crystal & space group & theory & resistivity times mean free path along worst axis [×10⁻¹⁶ Ω m²] \\
\hline
CuGa$_{5}$Pd$_{9}$Sc$_{2}$ & P4/mmm, no. 123 & ML-r2SCAN meta-GGA & 21 \\
CuGa$_{3}$Ni$_{2}$Sc$_{3}$ & P$\bar{6}$2m, no. 189 & ML-r2SCAN meta-GGA & 33 \\
Au$_{3}$Nb$_{12}$W & Pmmm, no. 47 & ML-r2SCAN meta-GGA & 19 \\
AuPd$_{5}$Ti$_{2}$ & Pbam, no. 55 & ML-r2SCAN meta-GGA & 22 \\